Calculated results with some random noise added

Crystal & Space group & Case & Theory & Remark & Result \\
\hline
monoclinic hafnia & P21/c & In-Ta pair (In(Hf)–Ta(Hf)) & approximate HSE & - & complex binding energy for (In(Hf)-Ta(Hf))′′ from In(Hf)′ + Ta(Hf)′ (positive = bound) 0.07 eV \\
wurtzite zinc(II) oxide & P63mc & Ga-Sn pair (Ga(Zn)–Sn(Zn)) & approximate HSE & - & complex binding energy for (Ga(Zn)-Sn(Zn))^• from Ga(Zn)^• + Sn(Zn)^• + e⁻ (positive = bound) 0.13 eV \\
β-Ga2O3 & C2/m & In on Ga's site next to N on O's site & approximate HSE & - & complex binding energy for Fermi energy at the conduction band edge (positive = bound) 0.06 eV \\
diamond (carbon) & - & Ge-Mg pair (Ge(C)–Mg(C)) & approximate HSE & - & complex binding energy for Fermi energy at the conduction band edge (positive = bound) -1.4 eV \\
zinc-blende gallium(III) arsenide & F-43m & As-vacancy pair (As(Ga)–V(Ga)) & approximate HSE & As_Ga–v_Ga can rearrange into a lower defect; v_Ga can rearrange into a lower defect & complex binding energy for (As(Ga)-V(Ga))′′ from As(Ga)^• + V(Ga)′′′ (positive = bound) 0.93 eV \\
alpha-gallium(III) nitride & - & C-In pair (C(N)–In(Ga)) & approximate HSE & - & complex binding energy for (C(N)-In(Ga))′ from C(N)′ + In(Ga)^× (positive = bound) 0.01 eV \\
HfZrO4 (HZO) & Pc & Si-W pair (Si(Hf)–W(Hf)), ordered alloy phase & approximate HSE & - & complex binding energy for (Si(Hf)-W(Hf))^••• from Si(Hf)^• + W(Hf)^•• (positive = bound) 0.81 eV \\
4H-silicon carbide & - & N-Ti pair (N(C)–Ti(Si)) & approximate HSE & - & complex binding energy for (N(C)-Ti(Si))^× from N(C)^• + Ti(Si)′ (positive = bound) 0.63 eV \\
wurtzite aluminum nitride & - & Zn-H pair (Zn(Al)–H(i)) & approximate HSE & - & complex binding energy for neutral pair from neutral constituents (positive = bound) 4.52 eV \\